Rough figures, taken from calculations and perturbed at random

Q: What does approximate HSE06 give for In on Ga's site next to Zn on Ga's site in wurtzite GaN?
A: The binding energy with pair and constituents neutral is 0.13 eV.